Estimates, from a fitted model

Columns: ML-estimated hardness [HV]; ML-estimated fusion temperature [K]
AuSn1.92Ge0.08: 249, 662
Co0.15Mg0.85O (P6_3mc): 993, 2237
AlCo0.5Ir0.5: 929, 2025
Cu12S: 376, 1255
BiFe (P6_3/mmc): 225, 1093
O5B3: 1346, 741
NiHg5Ge3: 196, 548
Ga2Mn2Er: 441, 1444
C0.8Os0.2: 2944, 2139
Sc0.993Te0.993Os0.01Pt0.009S0.989: 257, 1504
EuCeAgS3: 197, 1610
InLu3O: 595, 2031
LiSbO (C2/c): 321, 994
Pd2.8PbAu0.2: 261, 1320
Hf3GeC2 (P63/mmc): 475, 2921
NbP0.6975N0.2325: 977, 2304
Tl2TiGd2S6: 166, 1352
Hf0.9P0.1: 566, 2201
RhPdNiCuAu: 255, 1311
TiZr2Ba3O9: 1000, 2507
Ag0.83V0.17C: 505, 1213
Ba0.42Sr1.58ZnWO6: 824, 1872
Ta7Dy3Ge3O28: 928, 1832
Rh0.95Co0.05C0.95: 1328, 1636